Estimates, from a fitted model

ML-estimated bulk modulus K [GPa]
SrGa2As4O14, 76
Rb6MnCl8, 18.8
CrGe2O6Rb, 92
Y2Dy4O9, 147
Li0.75Ru2.25Sn0.9 (space group Pm-3n), 174
ZnEr2O4, 140
Rb2.5Dy2Cu1.5Se5, 34.6
Al0.8Co6.32W0.8272Mo0.0528, 209
Ti3N, 165
CoF6Mo (space group R-3), 18.3
V0.2Mo0.8, 243
Cr9Ni4Yb9, 62
CaAg2O2 (space group P-3m1), 92
Ca3PSb, 44.8
Ta0.21W0.79, 289
BaRbH3 (space group Pm-3m), 17.4
CoAlMn, 130
MnCaH9, 35.7
Fe6N, 161
Na2SeH2O5, 28.9
Ba0.15Ca0.86Sn1.01Fe0.01Si0.98O5, 117
S4Br11, 8.7
EuPd2.91Ni0.09B0.32, 128
Eu2CSe, 55
ZrCu4.38Ag0.62, 140
Ru2ErC2, 203
GaFe2C, 182
Tl2ZnP4H8O16, 27.2
NaC9.49Te0.51, 85
Ge0.8Sn0.2 (space group Fd-3m), 70
Pt3MgCe (space group P4mm), 132
HoIO4, 88